compound, space group, system, method, remark, result
triclinic NiVO3, #2, -, ML-r²SCAN, -, shear modulus 91 GPa
rhombohedral BiScTe3, #160, -, ML-r2SCAN+rVV10, -, hole mass 0.50 m_e
Y3Ge5/O-terminated diamond(001) Schottky junction, -, -, ML-r2SCAN with HSE06 band edges, this method failed a lab check, electron barrier 3.71 eV
Si0.09375Ge0.90625/Al0.125Ga0.875As on GaP(001), -, -, ML-HSE06 + SOC, this method failed a lab check, hole barrier from the first layer into the second 0.62 eV
rhombohedral BaPb2Ti2O7, #155, V_Pb defect, ML-HSE, further charges may be stable, transition level above valence band (0/-1) 1.11 eV
LiSi2N3, Cmc21, Zn on Li's site, ML-r2SCAN with HSE06 band edges, further charges may be stable, transition level above valence band (+1/0) 5.01 eV
Cu2P7, C2/m, P vacancy, ML-DD-RSH-CAM, further charges may be stable, transition level above valence band (+1/0) 0.32 eV
monoclinic LaCr2O4, #15, -, ML-r2SCAN+U+rVV10, -, bulk modulus 152 GPa
monoclinic P5Pd12Pt5, #14, "V_Pd^0 defect, Pd-rich regime", ML-r²SCAN, -, defect formation energy 0.74 eV
V3Si on c-BN(110), -, -, ML-r2SCAN with HSE06 band edges, this method failed a lab check, electron barrier 3.08 eV
amorphous PbZrAlSnOx (Pb:Zr:Al:Sn = 39:21:20:20), -, -, ML-r²SCAN, a learned potential made the glass, static dielectric constant 17.8
crystalline W3Al/a-HfO2 interface, -, -, ML-r²SCAN, a learned potential made the glass, unrelaxed work of separation 2.96 J/m²
rhombohedral MgIn4As4Se, #160, -, ML-r²SCAN, -, energy of formation -0.56 eV/atom
monoclinic ZnRh2SnO6, #12, -, ML-r2SCAN+rVV10, -, mean electron mass 0.77 m_e
La2Mn3Si4, P21/c, -, ML-r²SCAN, -, energy of formation -0.55 eV/atom
"amorphous Al-Si-O-N (cation ratio Al:Si = 59:41, N/(N+O) = 0.23)", -, -, ML-HSE, a learned potential made the glass, estimated gap with tail states 4.47 eV
R-3m KPrS2(0001) on P21/c La2SiO5(10-1), -, -, ML-r2SCAN+rVV10 with HSE06 band edges, 4f levels left out, valence offset (film less substrate) 2.29 eV
rhombohedral HgCd3Pb2 (0001), #166, -, ML-r²SCAN, -, work function 3.98 eV
monoclinic Sr2GaS3, #12, "Ga_i diffusion, ion charge: 1, path: the easiest", ML-HSE06 on a learned potential's paths, -, migration barrier 0.58 eV
NbB2(10-11) (P6/mmm)/Li3Sb(111) (Fm-3m) contact, -, -, ML-r2SCAN+rVV10 with HSE06 band edges, this method failed a lab check, electron barrier 0.73 eV
C(100) (Fd-3m) on a CaO2(001) (I4/mmm) substrate, -, -, ML-r2SCAN+rVV10 with HSE06 band edges, -, valence offset (film less substrate) -0.27 eV
crystalline AgCd/a-HfO2 interface, -, -, ML-r²SCAN, a learned potential made the glass; this method failed a lab check, effective work function 4.12 eV
orthorhombic Fe3PSe3, #25, "V_Se^0 defect, Se-rich regime", ML-r²SCAN, -, defect formation energy 2.14 eV
interface of Ga0.75Al0.25N with In0.25Al0.375Ga0.375N on GaN(0001), -, -, ML-HSE06 + SOC, this method failed a lab check, electron barrier from the first layer into the second -0.55 eV
β-Al0.5Ga1.5O3/β-Al0.75In0.25GaO3 on β-AlGaO3(−201), -, -, an ML model of a dielectric-dependent hybrid + SOC, this method failed a lab check, electron barrier from the first layer into the second 0.13 eV
tetragonal PdIn2Sn2 (101), #141, -, ML-r²SCAN, -, work function 4.22 eV
tetragonal NiHgSe4, #136, -, ML-HSE, -, estimated band gap 0.17 eV
"amorphous FeN (atomic ratio Fe:N = 75:25, 3.317 g/cc)", -, -, ML-r2SCAN+rVV10, a learned potential made the glass, formation energy 0.31 eV/atom
orthorhombic CaLa2O4, #62, -, ML-r²SCAN, -, mean linear thermal expansion at 300 K 13.3 ppm/K
triclinic PdCu47Ge6, #1, "V_Pd^0 defect, Pd-rich regime", ML-r²SCAN, -, defect formation energy 1.28 eV
Al3Co7Zn2, Pbam, -, ML-r²SCAN, -, plasma frequency 3.57 eV
rhombohedral Cd4ZnTe5, #160, -, ML-r2SCAN+rVV10, -, estimated band gap 1.15 eV